Q: What does ML-r²SCAN give for a Cr3Ga/ZnO (000-1) Schottky junction?
A: The energy per unit interface area is 1.18 J m-2.

Q: What does ML-r²SCAN give for a Hf3Ge2/GaSb (110) Schottky junction?
A: The energy per unit interface area is 0.84 J m-2.

Task: estimate the ML-r²SCAN result for ErS on ZnSe(001).
Answer: energy per unit interface area -0.70 J m-2

Task: estimate the ML-r²SCAN result for ScIr on InGaAs2(110).
Answer: energy per unit interface area 0.44 J m-2